A fitted model's guesses for materials that may not exist (not simulated directly):

At the ML-r²SCAN+rVV10 with HSE06 band edges level, hydrogen in an interstitial position (H<sub>i</sub>) in triclinic K<sub>2</sub>Au<sub>2</sub>SnS<sub>4</sub> (P-1) (in the growth that favours it most) (remark: further charges may be stable) shows a formation energy for E<sub>F</sub> in the middle of the band gap of 1.4 eV.
According to ML-r²SCAN with hybrid band edges, the interface between B<sub>2</sub>Mn<sub>2</sub>O<sub>7</sub> and 4H-SiC (remark: a learned potential made the glass; this method failed a lab check) has a conduction-edge offset (B<sub>2</sub>Mn<sub>2</sub>O<sub>7</sub> relative to 4H-SiC) of 0.4 eV.
At the ML-DFT-r2SCAN level, tetragonal Ba<sub>2</sub>AsSe (I4<sub>1</sub>/amd) shows an optical permittivity ε<sub>opt</sub> of 6.3.
At the ML-r²SCAN+rVV10 level, monoclinic Ca<sub>2</sub>Ta<sub>3</sub>Zn<sub>9</sub> (P2/m) shows a shear modulus G of 53 GPa.
According to ML-DFT-r2SCAN, cubic ErPdCu<sub>4</sub>(2 1 0) (F-43m) has a surface energy σ of 1.7 J/m^2.
According to ML-RPBE, the (001) surface of Sr2Lu3Sc3Te4Pd13 (P21/m) has a DFT-RPBE adsorption energy E<sub>ads</sub> of H of -0.1 eV.
At the ML-r²SCAN+rVV10 level, YF<sub>3</sub> (010) with a NiSi (111) overlayer (remark: this method failed a lab check) shows an ideal work of separation of 0.5 J/m^2.
At the ML-DFT-r2SCAN level, tetragonal Sr<sub>13</sub>MgAl<sub>3</sub>Zn<sub>3</sub>Pd (P4/mmm) (remark: without LO-TO splitting) shows a highest Γ-point phonon frequency of 216 cm-1.